Estimates, from a fitted model

# ML-estimated maximum zone-centre phonon frequency [cm⁻¹]; ML-estimated room-temperature thermal conductivity [W/(cm K)]; ML-estimated formation energy [eV atom⁻¹]; ML-estimated Young modulus [GPa]
Cs₃ZnH₅: 1200 0.0128 -0.32 21
LiCrCl₄: 400 0.0171 -1.6 33
K₃NdMo₃O₁₂: 940 0.0147 -2.4 47
Tl2CoI4: 180 0.00441 -0.52 16
CaTi3O7: 870 0.0224 -3.3 190
TlBr3: 220 0.00433 -0.58 15
Ca₆Nb₃In₃SnO₂₀: 780 0.0214 -2.9 190
Rb₄HoAg₉S₈: 300 0.00392 -0.78 41
ILiTe₂: 270 0.0097 -0.55 24
Nd₄GdGa₃O₁₂: 690 0.0298 -3.2 170
LiSeSiN: 900 0.071 -1.1 100
Ba₀.₂₁Sr₀.₇₉MoO₄ (I4₁/a, #88): 890 0.0322 -2.7 80
F-43m ScCoSb: 260 0.081 -0.75 150
NaNi₃S₃: 390 0.068 -0.62 70
CeB6.17Cl0.03: 1300 0.397 -0.56 280
mercury monohydride (HgH): 1000 0.096 0.18 21
Co₈ClS₈ (Fm3̄m, #225): 380 0.055 -0.55 130
SbS₅O₁₇: 1400 0.0188 -1.3 31
Cs₂KMnSi₆N₆: 1100 0.0341 -0.75 100
K4CoWC8N8Cl3: 1900 0.0176 -0.37 22
Ba₃AlO: 190 0.0281 -1.3 45
Cs₂SeF₆: 560 0.0069 -2.4 17
Na2CdSi2O6: 1000 0.0250 -2.6 90
TmZn0.99Be0.01O2.968: 680 0.050 -2.9 160